These calculated values have been blurred a little, so none is exact

{"formula": "rock-salt MgO", "case": "B_Mg-Na_Mg complex", "xc": "approximate HSE06", "neutral binding energy [eV]": 6.25}